NH4Y(SO4)2·H2O [P21/c] by ML-DFT-r2SCAN → predicted band gap Eg 6.32 eV
non-crystalline Fe25Si72O3 (2.488 g/cm3) by ML-r2SCAN+rVV10 (remark: a learned potential made the glass) → formation energy E_f 0.01 eV per atom
C11H6F5PO2 [P-1] by ML-r2SCAN+rVV10 → effective mass of holes 8.1 m0
GdCu2Si2 [Pnnm] by ML-DFT-r2SCAN → formation energy from the elements -0.55 eV per atom
Cd3BeTe4 [P-43m] by ML-r2SCAN and r2SCAN+rVV10 → high-frequency relative permittivity 7.44
amorphous SiO2/HfO2 with an oxide layer of 50% Ba and 50% W by ML-DFT-r2SCAN (remark: a learned potential made the glass; this method failed a lab check; the HfO2 is largely crystalline) → shift in threshold voltage -0.815 V
intermetallic YIr2In5 [Immm], (103) slab by ML-DFT-PBEsol → electron work function 4.15 eV
potassium cerium hafnium sulfide (K3Ce3HfS8) [R-3m] by ML-r2SCAN+rVV10 → predicted band gap Eg 0.54 eV